Predictions of a model fitted to DFT (not first-principles results).

Ba2WO2N2 (No. 14), at T = 300 K | ML-DFT-r2SCAN | κ_lat without phonon-isotope scattering: 1.42 W/mK
Na8Re2Bi2TeO16 (No. 4), interstitial oxygen | ML-r²SCAN with HSE06 band edges (remark: further charges may be stable) | (1−/0) CTL above the VBM: 1.52 eV
Zn6Cd9In5S20 (No. 119) | ML-DFT-r2SCAN | bulk modulus K: 60 GPa
Fe14AlGe (No. 221) | ML-DFT-r2SCAN | estimated band gap: 0.00 eV
K0.5Ag0.5NbO3/La0.5Y0.5Al0.75Sc0.25O3 on K0.5Ag0.5NbO3(001) | an ML model of a dielectric-dependent hybrid + SOC (remark: this method failed a lab check) | valence-band edge of K0.5Ag0.5NbO3 above that of La0.5Y0.5Al0.75Sc0.25O3: 0.49 eV
NaMg2GaTe4 (No. 62), temperature: 300 | ML-r²SCAN+rVV10 | direction-averaged phonon thermal conductivity of the isotopically pure crystal at 300 K from the Boltzmann transport equation with r2SCAN: 0.73 W/mK
monolayer GaS on NbC(100) | ML-r²SCAN+rVV10 with HSE06 band edges (remark: this method failed a lab check) | Schottky barrier to the conduction band: 0.29 eV
amorphous silicon magnesium oxynitride (Mg/(Si+Mg) = 0.35, N/(N+O) = 0.1) | ML-r²SCAN with HSE06's shift (remark: a learned potential made the glass; this method failed a lab check) | estimated optical band gap (Tauc): 5.83 eV
In0.625Al0.0625Ga0.3125Sb/In0.875Al0.125As on AlSb(001) | ML-HSE06 + SOC (remark: this method failed a lab check) | valence-band edge of In0.625Al0.0625Ga0.3125Sb above that of In0.875Al0.125As: 0.69 eV
MnHfN2 (No. 123) | ML-r²SCAN, quasi-harmonic to first order | mean linear thermal expansion coefficient at 300 K from r2SCAN: 8.5 ppm/°C
Li2ThBiF8 (No. 82) | ML-DFT-HSE06 | estimated band gap: 4.59 eV
vanadium nitride (100)/single-layer zirconium nitride chloride | ML-r²SCAN+rVV10 | unrelaxed work of adhesion: 0.54 J/m²
Dy3ReO7 (No. 20) | ML-DFT-r2SCAN (remark: without LO-TO splitting) | top zone-centre optical mode: 830 cm^-1
R-3m PtCoO2(01-12) on P63/mmc TiSe(10-10) | ML-r²SCAN+rVV10 (remark: this method failed a lab check) | work of separation: 1.73 J/m²
Ba3Ga4As6 (No. 11) | ML-r²SCAN+rVV10 | E_form: -0.89 eV atom⁻¹
In7BN8 (No. 8) | ML-DFT-r2SCAN (remark: without LO-TO splitting) | top zone-centre optical mode: 785 cm^-1